These calculated values have been blurred a little, so none is exact.

The work of separation for NbAu2(11-20) on PoO2(110) (remark: this method failed a lab check: work of separation), according to approximate r2SCAN+rVV10, is 1.61 J m⁻².
For Fm-3m La(100) on P21 HfZrO4(001) [ferroelectric hafnia (100)] (remark: this method failed a lab check: work of separation), the work of separation at the approximate r2SCAN+rVV10 level of theory is about 2.30 J m⁻².
Next is Cu(110) on LaTaO4(001) (remark: this method failed a lab check: work of separation), where approximate r2SCAN+rVV10 puts the work of separation at about 1.00 J m⁻².
The work of separation that approximate r2SCAN+rVV10 assigns to LaS(100) on CdSnP2(100) (remark: this method failed a lab check: work of separation) is about 1.04 J m⁻².
The approximate r2SCAN+rVV10 functional places the work of separation for Cmcm ZrSi2(021) on P6/mmm YGa2(11-20) at about 2.5 J m⁻².
The work of separation for Au(111) on Al2O3(0001) (corundum structure) (remark: this method failed a lab check: a work of adhesion's change between two substrates), according to approximate r2SCAN+rVV10, is about 0.55 J m⁻².
At the approximate r2SCAN+rVV10 level, the work of separation for I-42d ZnSnAs2(101) on P63/m Si3N4(11-20) is 1.8 J m⁻².
If you need the work of separation for CuAu(101) on MgO(001) (rock salt structure) (remark: this method failed a lab check: a work of adhesion's change between two substrates), approximate r2SCAN+rVV10 gives about 0.5 J m⁻².
The approximate r2SCAN+rVV10 data give the work of separation for Pt(111) on TiGe2(111) as 3.16 J m⁻².
In the approximate r2SCAN+rVV10 description of Ir2Si(010) on NaMgF3(001) (remark: this method failed a lab check: work of separation), the work of separation is 0.6 J m⁻².
Note on ZnSnSb2(100) on AlGaAs2(001) [zincblende (100)]: work of separation with approximate r2SCAN+rVV10 is about 0.79 J m⁻².
Using approximate r2SCAN+rVV10, we find that the work of separation for ScAs(100) on Pd7Se2(001) is 1.8 J m⁻².
This section concerns NdMg2(111) on TiSi2(001) (Fddd), whose work of separation in approximate r2SCAN+rVV10 is 2.44 J m⁻².
